Formula; Space group; Functional; C11 [GPa]
Ca2CrCu3Ga4; P-1; ML-r2SCAN meta-GGA; 120
Sr3Pt3Sn4; I-43d; ML-r2SCAN meta-GGA; 103
Sr4ScBiRh9; P63mc; ML-r2SCAN meta-GGA; 171
Sr(AsSe)2(PSe4)2; Fdd2; ML-r²SCAN+U; 34
BaCa2GeTe4; P2/m; ML-r²SCAN+rVV10; 69
Y2Pd8Bi; I4/mcm; ML-r2SCAN meta-GGA; 184
Ca9Sc6Ta3Si12Mo; P3m1; ML-r2SCAN meta-GGA; 149
CaPa2Cu2HgTe6; P-1; ML-r²SCAN+rVV10; 63
Zr2Zn3Si; Fmmm; ML-r2SCAN meta-GGA; 241
C4H10Cu2F2B2; C2/c; ML-r²SCAN+rVV10; 27
Y12Mn3FeB28; P4/mnc; ML-r2SCAN meta-GGA; 370
Mg2CrRh9; P4/mmm; ML-r2SCAN meta-GGA; 286
Cu2Au4AlSn; R-3m; ML-r2SCAN meta-GGA; 171
Al5W2Ru; P-62m; ML-r2SCAN meta-GGA; 290
MgZr2V2AgRh2; Pmmn; ML-r2SCAN meta-GGA; 208
Sc5Pt6Pd; Immm; ML-r2SCAN meta-GGA; 207
Sr3GeS4; Pmn21; ML-r²SCAN+rVV10 and r²SCAN; 87
Mn2V18Ag3Pb; P6/mmm; ML-r2SCAN meta-GGA; 244
Sr4CoReO8; Cmmm; ML-r²SCAN+U; 211
Na3MoO3F3; R3; ML-r2SCAN meta-GGA; 93
KGdSe2; R-3m; ML-r²SCAN+rVV10; 85
HfMg2Ir3Ru3Rh; R3m; ML-r2SCAN meta-GGA; 404
Ba2Al2(B2O5)(BO3)2; C2/c; ML-r2SCAN meta-GGA; 139
Sr3Co6CuN4; Pm-3m; ML-r2SCAN meta-GGA; 256